Machine-learning estimates for known or invented materials:

SnMnS4 (space group C2/m), 300 K / ML-r²SCAN+rVV10 / median vg (heat carriers) 3.0 km s⁻¹
Mn3WO6 (space group R3), 300 K / ML-r²SCAN+U / median vg (heat carriers) 2.9 km s⁻¹
Ag2MnSiSe4 (space group Pmn2_1), 300 K / ML-r²SCAN+rVV10 / median vg (heat carriers) 1.3 km s⁻¹
ZnAl2SSe3 (space group P1), 300 K / ML-r²SCAN+rVV10 / median vg (heat carriers) 2.6 km s⁻¹
CdSb2O6 (space group P-31m), 300 K / ML-r2SCAN / median vg (heat carriers) 2.8 km s⁻¹
RbHoSe3S3 (space group Cmcm), 300 K / ML-r²SCAN+rVV10 / median vg (heat carriers) 1.6 km s⁻¹
GdAuO3 (space group Pnma), 300 K / ML-r²SCAN+rVV10 / median vg (heat carriers) 2.3 km s⁻¹
Cd2Ge2As3P (space group C2), 300 K / ML-r²SCAN+rVV10 / median vg (heat carriers) 2.3 km s⁻¹
CaCu2GeSe4 (space group I-42m), 300 K / ML-r²SCAN+rVV10 / median vg (heat carriers) 1.6 km s⁻¹
InTm3S6 (space group P21/m), at 300 K / ML-r2SCAN / median vg (heat carriers) 2.0 km s⁻¹
Sr3(GaO3)2 (space group Pnnm), 300 K / ML-r²SCAN+U / median vg (heat carriers) 2.9 km s⁻¹
Ba4Sr2Li3As3O3 (space group P2_1/m), 300 K / ML-r2SCAN / median vg (heat carriers) 2.1 km s⁻¹
K4CoP2S8 (space group P-1), 300 K / ML-r2SCAN / median vg (heat carriers) 1.9 km s⁻¹
Hf2O3 (space group R-3), 300 K / ML-r²SCAN+rVV10 / median vg (heat carriers) 2.7 km s⁻¹
Zn2SnSiAs4 (space group I-4), 300 K / ML-r2SCAN / median vg (heat carriers) 2.5 km s⁻¹
Cd4NF5 (space group C2/m), 300 K / ML-r2SCAN / median vg (heat carriers) 1.9 km s⁻¹